formula  symmetry  theory  result
La2CoGaO6  R-3  ML-r2SCAN+U  clamped-ion dielectric permittivity ε(∞) 5.54
Y2Sc2NiO7  C2/m  ML-hybrid DFT (HSE06)  clamped-ion dielectric permittivity ε(∞) 4.12
Sc4Ti3CeO14  R-3m  ML-DFT (r2SCAN)  high-frequency dielectric constant ε_∞ (r2SCAN) 5.95
ScNaCuSiSe4  I-4  ML-DFT (r2SCAN)  high-frequency dielectric constant ε_∞ (r2SCAN) 6.89
AsOCl  Pmmn  ML-hybrid DFT (HSE06)  clamped-ion dielectric permittivity ε(∞) 3.84
ScAlH₃F₃  R3̄  ML-hybrid DFT (HSE06)  clamped-ion dielectric permittivity ε(∞) 2.77
Sc₄GeO₈  C2/m  ML-DFT (r2SCAN)  high-frequency dielectric constant ε_∞ (r2SCAN) 4.03
CaGeB₃  P1  ML-DFT (r2SCAN)  high-frequency dielectric constant ε_∞ (r2SCAN) 10.2
MgCd₂S₃  Cmc2₁  ML-DFT (r2SCAN)  clamped-ion dielectric permittivity ε(∞) 4.75
ordered AlSb₀.₅P₀.₅  I4̄2d  ML-r2SCAN and r2SCAN+rVV10  clamped-ion dielectric permittivity ε(∞) 8.9
KH₂PO₃S  Cm  ML-DFT (r2SCAN)  high-frequency dielectric constant ε_∞ (r2SCAN) 2.62
CaAg₂V₄O₁₂  P4/nbm  ML-hybrid DFT (HSE06)  clamped-ion dielectric permittivity ε(∞) 4.03
HfTiGeO₆  P2₁/c  ML-r2SCAN and HSE06  clamped-ion dielectric permittivity ε(∞) 4.56
Rb3CaTiBr9  P3m1  ML-DFT (r2SCAN)  high-frequency dielectric constant ε_∞ (r2SCAN) 3.39
CaY₈Ni₃F₃₂  C2/m  ML-hybrid DFT (HSE06)  clamped-ion dielectric permittivity ε(∞) 2.29
Tl₂WBr₆  I4/m  ML-r2SCAN+U+rVV10 and HSE06  clamped-ion dielectric permittivity ε(∞) 4.96